Estimated by a model fitted to DFT

| Compound | Theory | Remark | Work of separation W_sep [J m-2] |
|---|---|---|---|
| Co2FeAl(110) [Fm-3m] grown on V3Si(110) [Pm-3n] | surrogate r²SCAN+rVV10 | - | 4.51 |
| Cu2SnTe3(101) [Imm2] grown on TbMg(100) [Pm-3m] | surrogate r²SCAN+rVV10 | - | 2.25 |
| GaAs(100) [F-43m] grown on Sr2ZnN2(001) [I4/mmm] | surrogate r²SCAN+rVV10 | - | 1.45 |
| Nb5N6(0001) [P6_3/mcm] grown on PdHg(110) [P4/mmm] | surrogate r²SCAN+rVV10 | - | 2.42 |
| Fm-3m TbAs(100) on R-3c AlF3(10-14) | surrogate r²SCAN+rVV10 | this method failed a lab check: work of separation | 0.78 |
| C2/m TaSb2(001) on R-3m SrUO4(01-12) | surrogate r²SCAN+rVV10 | this method failed a lab check: work of separation | 2.53 |
| Au(111) [Fm-3m] grown on Nb5Ge3(211) [I4/mcm] | surrogate r²SCAN+rVV10 | - | 3.07 |
| ZrTe3(001) [P2_1/m] grown on ZrPtGe(100) [Pnma] | surrogate r²SCAN+rVV10 | - | 2.19 |
| Hf3AlN(001) [Cmcm] grown on TiRe(110) [Pm-3m] | surrogate r²SCAN+rVV10 | - | 4.08 |
| Sr(111)/rock salt-type LiF(001) stack | surrogate r²SCAN+rVV10 | this method failed a lab check: a work of adhesion's change between two substrates | 0.24 |
| ZrRh3(110) [Pm-3m] grown on ScAl3(100) [Pm-3m] | surrogate r²SCAN+rVV10 | - | 5.21 |
| W(110) [Im-3m] grown on TaSi2(10-11) [P6_422] | surrogate r²SCAN+rVV10 | - | 4.55 |
| TaIr3(111) [Pm-3m] grown on Pd3Sn(111) [Pm-3m] | surrogate r²SCAN+rVV10 | - | 4.48 |
| Hf2Si(101) [I4/mcm] grown on BN(110) [F-43m] | surrogate r²SCAN+rVV10 | this method failed a lab check: work of separation | 1.92 |
| KLaTe2(10-14) [R-3m] grown on RuGa2(111) [Fddd] | surrogate r²SCAN+rVV10 | - | 0.73 |
| Na(110) [Im-3m] grown on AgLaOS(102) [P4/nmm] | surrogate r²SCAN+rVV10 | this method failed a lab check: work of separation | 0.66 |